Properties predicted by machine learning for real and hypothetical materials:

Sc3Pt/a-HfSiO4
functional: ML-r2SCAN meta-GGA
remark: a learned potential made the glass
rigid work of separation: 3.0 J m-2

NiPS in P21/c, (011) slab
functional: ML-r2SCAN+rVV10
E_vac − E_F: 5.3 eV